Approximate values: calculated results with some random noise added.

The pairing energy (C_Si⁻ + O_N⁻ → (C_Si–O_N)²⁻, energy released on pairing) for the carbon–oxygen complex (C_Si–O_N) in beta-silicon nitride (No. 176) (remark: the host may rearrange around O_N(-1)), according to approximate PBE0, is 2.45 eV.
[approximate PBE0] The donor level (+/0) above E_v for Fe on Ga's site next to interstitial H in β-Ga2O3 (C2/m) is about 3.08 eV.
Turning to orthorhombic Ba2In2O5 (100) on a tetragonal Sr3Ti2O7 (001) substrate, the approximate r²SCAN+rVV10 W_sep amounts to 1.8 J/m^2.
Note on vacancy-assisted diffusion of substitutional copper on rhodium sites in fcc rhodium metal: binding energy of the solute-vacancy pair (positive when bound) with approximate r2SCAN is about 0.03 eV.
If you need the φ_Bp for Hf2Ni on GaP(001) (remark: this method failed its lab check), approximate r²SCAN with HSE06 band edges gives 0.91 eV.
What does approximate r²SCAN with HSE06 band edges give for the φ_Bp of a crystalline TiAlC2/a-Al2O3 stack, with 7 interfacial O atoms per nm² (remark: a learned potential made the glass; doubtful)? about 3.09 eV.
For the beryllium–iron complex (Be_Ga–Fe_Ga) in wurtzite gallium(III) nitride (No. 186), approximate r2SCAN gives the donor level (+/0) above E_v as -0.2 eV.
The approximate HSE06 + SOC conduction-band edge of In0.8125Al0.1875As above that of In0.25Ga0.75Sb for a Ga0.75In0.25Sb/Al0.1875In0.8125As heterostructure on InAs(001) is about -0.41 eV.
Property: pairing energy (Al_In⁰ + Zn_In⁺ → (Al_In–Zn_In)⁺, energy released on pairing); system: Al on In's site next to Zn on In's site in bixbyite In2O3 (Ia-3) (remark: the host may rearrange around Al_In–Zn_In(+1); the host may rearrange around Zn_In(+1)); approximate PBE0 value: 0.25 eV.
For the lanthanum–tantalum complex (La_Zr–Ta_Hf) in ordered Hf0.5Zr0.5O2 (No. 7, an ordered alloy) (remark: some electrons of La_Zr–Ta_Hf(-4) may be the host's own; some electrons of Ta_Hf(-4) may be the host's own), the pairing energy (Fermi energy at the conduction band edge, energy released on pairing) at the approximate HSE06 level of theory is about 0.00 eV.
Approximate r2SCAN predicts the acceptor level (0/-) above E_v for the beryllium–oxygen complex (Be_B–O_N) in hexagonal boron nitride (remark: at or just beyond a band edge in HSE06) to be about 5.15 eV.
With exchange and correlation described by approximate r²SCAN+rVV10, the W_sep for cubic NiAl (110) on a B1 HoS (100) substrate is 2.33 J/m^2.
[approximate r²SCAN+rVV10] The work of separation W_sep for TaSe2Cl2 (2L) (remark: this method failed a lab check: work of separation) is about 0.1 J/m^2.
The approximate r2SCAN value of the segregation free energy at grain boundaries (ΔF_seg) for Pt in Ru at 900 K is -0.58 eV.
In the case of SnS on PtTeS (remark: unreliable, as it has next to no gap), the conduction-band edge of SnS above that of PtTeS from approximate r²SCAN+rVV10 with HSE06 band edges is about 1.81 eV.
The approximate HSE06 prediction for the conduction-band edge of Si0.5Ge0.5 above that of Ge of the Si0.5Ge0.5-on-Ge(001) heterojunction (remark: the alloy is an ordered stand-in) is -0.14 eV.
Method: approximate r2SCAN; property: 2D migration barrier in the (0 1 0) plane; structure: H_i diffusion in orthorhombic yttrium trifluoride (q = +1); value: 0.23 eV.
